{"formula": "(101̄1) Sr₅Ge₃ surface", "sg": "P6₃/mcm", "xc": "ML-DFT-r2SCAN", "vacuum work function [eV]": 2.53}
{"formula": "Cu₂Ag₈In", "sg": "C2/m", "xc": "ML-DFT-r2SCAN", "intrinsic resistivity at 300 K [micro-ohm cm]": 3.82}
{"formula": "cadmium metavanadate", "sg": "C2/m", "case": "point defect F(O), in the growth limit that most favours this defect", "xc": "ML-r²SCAN with HSE06 band edges", "remark": "further charges may be stable", "E_form (EF at midgap) [eV]": -0.35}
{"formula": "YWN₃", "sg": "P2₁/m", "case": "point defect V(W)", "xc": "ML-DFT-HSE06", "remark": "further charges may be stable", "(0/-1) charge transition level above the VBM [eV]": 2.13}
{"formula": "Sr3Pt8Sn4", "sg": "P63mc", "xc": "ML-DFT-PBEsol", "G [GPa]": 38.3}
{"formula": "La₃TaO₇", "sg": "P1̄", "xc": "an ML model of an optimally tuned hybrid with spin-orbit coupling", "predicted band-gap energy [eV]": 5.74}
{"formula": "amorphous In0.6Al0.4O1.29N0.14 on 4H-SiC", "xc": "ML-r²SCAN with hybrid band edges", "remark": "a learned potential made the glass; this method failed a lab check", "electron barrier from 4H-SiC into In₀.₆Al₀.₄O₁.₂₉N₀.₁₄ [eV]": -1.70}
{"formula": "La₂Au₁₂Ga₇", "sg": "P3̄", "xc": "ML-DFT-r2SCAN", "G [GPa]": 21.2}
{"formula": "FeCoSb₂", "sg": "Pmn2₁", "xc": "ML-DFT-r2SCAN", "G [GPa]": 64}
{"formula": "ordered Mg₀.₁₂₅Zn₀.₈₇₅O", "sg": "P3m1", "case": "point defect Li(Zn), in the growth limit that most favours this defect", "xc": "ML-r²SCAN with HSE06 band edges", "remark": "further charges may be stable", "E_form (EF at midgap) [eV]": 0.76}
{"formula": "a-Se₀.₅₈Ge₀.₃₂Sb₀.₁", "xc": "ML-r²SCAN+D3", "remark": "a learned potential made the glass", "predicted band gap Eg excluding band-tail states [eV]": 1.58}
{"formula": "C₁₀H₈Cl₂N₂S₂Si", "sg": "P1̄", "xc": "ML-r²SCAN+rVV10", "effective mass (holes) [m₀]": 7.1}
{"formula": "Re2GeSi", "sg": "P21/c", "xc": "ML-DFT-r2SCAN", "E_form [eV per atom]": -0.08}
{"formula": "R3m GeTe (112̄0) deposited on F4̄3m InP (110)", "xc": "ML-r²SCAN+rVV10", "remark": "this method failed a lab check", "interface separation energy [J/m²]": 0.84}
{"formula": "Sn₂NpO₅", "sg": "P2₁/c", "xc": "ML-r²SCAN+U", "G [GPa]": 20.9}
{"formula": "Ga₂BAsS₂", "sg": "P3m1", "xc": "ML-r²SCAN+rVV10", "E_form [eV per atom]": -0.49}
{"formula": "Ti3Mo on amorphous ZrO2", "xc": "ML-DFT-r2SCAN", "remark": "a learned potential made the glass", "unrelaxed work of separation [J/m²]": 4.24}
{"formula": "Ba₂RhPd₄Sb₃", "sg": "P4̄m2", "xc": "ML-DFT-r2SCAN", "plasma frequency [eV]": 3.43}
{"formula": "CsCo(PO₄)F", "sg": "P1̄", "xc": "ML-r²SCAN+U", "bulk modulus B [GPa]": 35.4}
{"formula": "NaY4Be2AlTe4Se6", "sg": "I-42m", "case": "Sc on Na's site, in the growth that favours it most", "xc": "ML-r²SCAN+rVV10 with HSE06 band edges", "remark": "further charges may be stable", "E_form (EF at midgap) [eV]": 0.17}
{"formula": "Y2AuAl8", "sg": "P4/mmm", "case": "(103) surface", "xc": "ML-BEEF-vdW, on RPBE's structures", "ΔE_ads of S* (DFT, BEEF-vdW) [eV]": -2.25}
{"formula": "two-layer SiSb slab", "xc": "ML-r²SCAN+rVV10", "remark": "this method failed a lab check", "separation work [J/m²]": 0.275}
{"formula": "Pt₃GeO₈", "sg": "P4̄3m", "xc": "ML-DFT-r2SCAN", "static dielectric constant ε0": 10.2}
{"formula": "Mg2TaN3", "sg": "Cmcm", "xc": "ML-DFT-r2SCAN", "predicted band-gap energy [eV]": 1.69}